Machine-learning estimates, not calculations

Within ML-predicted HSE06, the V_O-N_i pair in polar orthorhombic HfO2 is found to have a binding energy (positive if they attract) (v_O(+2) + N_i(+2) → v_O–N_i(+4)) of 0.08 eV.

Within surrogate hybrid DFT (HSE06), vanadium in an interstitial position paired with Cu in an interstitial position in sapphire (aluminum(III) oxide) (remark: shallow levels aren't counted) is found to have a (+4/+3) level relative to the valence band maximum of 2.11 eV.

A complex of substitutional magnesium on the zirconium sublattice and yttrium on the zirconium site in monoclinic ZrO2 was studied in surrogate HSE06, where its binding energy of the 0 complex equals 0.76 eV.

Within ML-HSE06, the nearest-neighbour pair of the S_N substitutional defect and one Y atom in place of a host Al atom in 2H-AlN is found to have a binding energy of the -1 complex of 0.17 eV.

Within ML-estimated HSE06, Ga on C's site next to Te on C's site in 3C-SiC (F-43m) is found to have a binding energy (positive if they attract) (Ga_C(0) + Te_C(+2) → Ga_C–Te_C(+2)) of 0.26 eV.

Nb in interstitial configuration with charge +2 in Si2N2O (orthorhombic) was studied in ML-r2SCAN, where its activation energy for migration equals 0.9 eV.

Within ML-predicted HSE06, the Mg_Si-Se_O pair in α-quartz SiO2 (remark: shallow levels aren't counted) is found to have a charge transition level (+3/+2) below the conduction band minimum of 6.82 eV.

Within estimated HSE06, I on O's site next to interstitial Cl in rutile TiO2 (P42/mnm) is found to have a defect-pair binding energy for I_O(+1) + Cl_i(-1) → I_O–Cl_i(0) of 0.16 eV.

Within ML-predicted HSE06, a single P atom replacing Ga in the first coordination shell of one K atom in an interstitial position in wurtzite GaN (remark: shallow levels aren't counted) is found to have a ε(+3/+1) measured down from the conduction band edge of 0.9 eV.

Within ML-r2SCAN, Fe_C bound to a nearest-neighbour C vacancy [0] in C (diamond-cubic) is found to have a diffusion barrier of 7.97 eV.

Within surrogate HSE06 hybrid DFT, Mo replacing Ga complexed with a vanadium interstitial in beta-Ga2O3 (C2/m, No. 12) is found to have an E_bind for neutral pair from neutral constituents (positive means attraction) of 0.7 eV.

Interstitial H paired with an extra, interstitial Ni atom in silicon was studied in surrogate HSE06, where its binding energy associated with H_i(+1) + Ni_i(0) → H_i–Ni_i(+1) equals 0.26 eV.